Q: What does ML-DFT (r2SCAN) give for orthorhombic Rb₁₂Li₈Pb₅O₂₀ (space group Cmcm) (temp. 300 K)?
A: The lattice thermal conductivity (c) is 0.95 W/(m K).